| crystal | functional | remark | W_sep [J/m²] |
|---|---|---|---|
| Cd(0001)/Si-terminated W5Si3-type W₅Si₃(110) stack | ML-r2SCAN+rVV10 | this method failed a lab check | 1.32 |
| Cu(001)/Si-terminated A15-type Mo₃Si(110) stack | ML-r2SCAN+rVV10 | this method failed a lab check | 3.25 |
| V(110)/V-terminated aluminium diboride-type VB₂(0001) stack | ML-r2SCAN+rVV10 | this method failed a lab check | 5.68 |
| Cu(111)/B-terminated aluminium diboride-type AlB₂(0001) stack | ML-r2SCAN+rVV10 | this method failed a lab check | 3.32 |
| Ir(111)/rock salt-type ZrN(001) stack | ML-r2SCAN+rVV10 | this method failed a lab check | 3.91 |
| Ag(001)/rock salt-type LiF(110) stack | ML-r2SCAN+rVV10 | this method failed a lab check | 0.48 |
| Os(0001)/B-type pentoxide-type Nb₂O₅(100) stack | ML-r2SCAN+rVV10 | this method failed a lab check | 1.46 |
| Rh(111) on CeO2(111) (fluorite structure) | ML-r2SCAN+rVV10 | this method failed a lab check | 1.79 |
| Ta(110)/C40-type VSi₂(112̄1) stack | ML-r2SCAN+rVV10 | this method failed a lab check | 4.49 |
| Pt3Sn(111) on Zr-ended Zr2SnC(0001) (211 MAX structure) | ML-r2SCAN+rVV10 | this method failed a lab check | 4.82 |
| Co(0001)/Mn5Si3-type Ti₅Si₃(101̄0) stack | ML-r2SCAN+rVV10 | this method failed a lab check | 4.23 |
| CoAl(110)/K-terminated cubic perovskite-type KMgF₃(001) stack | ML-r2SCAN+rVV10 | this method failed a lab check | 0.27 |